Surrogate-model predictions

I4/mmm MoSi2(101) on I4/mcm Ta2Si(211) / estimated r²SCAN+rVV10 / work of separation W$_{sep}$ 3.78 J m-2
Cmcm CrB(111) on P-6m2 ZrTe(10-10) / estimated r²SCAN+rVV10 / work of separation W$_{sep}$ 0.91 J m-2
tetragonal MoSi$_2$ (001) grown on tetragonal CuMnAs (001) / estimated r²SCAN+rVV10 / work of separation W$_{sep}$ 3.23 J m-2
cubic RhSi (100) grown on cubic OsSi (100) / estimated r²SCAN+rVV10 (remark: this method failed a lab check: work of separation) / work of separation W$_{sep}$ 4.11 J m-2
cubic KBr (100) grown on fluorite CaF$_2$ (110) / estimated r²SCAN+rVV10 / work of separation W$_{sep}$ 0.29 J m-2
rhombohedral Ba$_3$As$_2$O$_8$ (0001) grown on rock-salt LiI (100) / estimated r²SCAN+rVV10 / work of separation W$_{sep}$ 0.29 J m-2
Pm-3m Mg3NF3(100) on P4/nmm NdOCl(001) / estimated r²SCAN+rVV10 / work of separation W$_{sep}$ 0.54 J m-2
C2/m Ni3Sn4(001) on P-3m1 MgI2(0001) / estimated r²SCAN+rVV10 (remark: this method failed a lab check: work of separation) / work of separation W$_{sep}$ 0.26 J m-2